Calculated results with some random noise added

| formula | symmetry | case | theory | remark | result |
|---|---|---|---|---|---|
| monoclinic HfO2 | P21/c | vacancy of Hf next to interstitial Li | approximate HSE06 | the host may rearrange around v_Hf–Li_i(+1); the host may rearrange around v_Hf(0) | binding energy (positive if they attract) (v_Hf(0) + Li_i(+1) → v_Hf–Li_i(+1)) 2.41 eV |
| ordered Hf0.5Zr0.5O2 | Pc | Ti_Hf–Y_Hf center, modeled as an ordered alloy | approximate HSE06 | - | transition level below conduction band (-1/-2) 1.67 eV |
| monoclinic zirconium dioxide | - | Mg_Zr–H_i center | approximate HSE06 | - | transition level above valence band (-1/-3) 4.42 eV |
| InGaZnO4 | P2/m | Fe migration by the interstitial mechanism, ordered crystalline, charge +2, unpaired electrons: 4 | approximate HSE06 | - | migration barrier (along [0 1 0]) 0.18 eV |
| alpha-aluminum oxide | R-3c | Mg_Al–Zn_Al center | approximate HSE06 | - | transition level above valence band (+1/0) 0.74 eV |
| wurtzite GaN | P63mc | O on N's site next to O on N's site | approximate HSE06 | - | binding energy (positive if they attract) (O_N(+1) + O_N(+1) → O_N–O_N(+2)) -0.84 eV |
| gallium(III) arsenide | F-43m | palladium diffusing interstitially, zinc-blende, neutral | approximate r2SCAN | - | migration barrier (in all three dimensions) 0.04 eV |
| wurtzite beryllia | P63mc | Li_Be–Li_Be center | approximate HSE06 | - | binding energy (positive if they attract) (Li_Be(-1) + Li_Be(0) → Li_Be–Li_Be(-1)) 0.58 eV |
| beta-silicon nitride | P63/m | Hf_Si–Si_N center | approximate HSE06 | - | binding energy (positive if they attract) (Hf_Si(0) + Si_N(0) → Hf_Si–Si_N(0)) 0.51 eV |
| monoclinic gallium(III) oxide | - | Ca_Ga–H_i center | approximate HSE06 | - | binding energy (positive if they attract) (Ca_Ga(0) + H_i(+1) → Ca_Ga–H_i(+1)) 0.49 eV |
| silicon-I | - | C_Si–Cu_i center | approximate HSE06 | the host may rearrange around C_Si–Cu_i(-1) | binding energy (positive if they attract) (C_Si(0) + Cu_i(0) + e⁻ → C_Si–Cu_i(-1)) 0.49 eV |
| sinoite (disilicon dinitride oxide) | - | F_O–P_Si center | approximate HSE06 | - | transition level below conduction band (+1/0) 3.93 eV |
| α-germanium | - | B_Ge–V_Ge center | approximate HSE06 | - | transition level above valence band (-2/-3) 0.31 eV |
| alpha-quartz silicon dioxide | - | Zr_Si–F_i center | approximate HSE06 | Zr_Si–F_i(+1) can rearrange into a lower defect; Zr_Si–F_i can rearrange into a lower defect; the host may rearrange around Zr_Si–F_i(+1) | transition level above valence band (+1/0) 0.76 eV |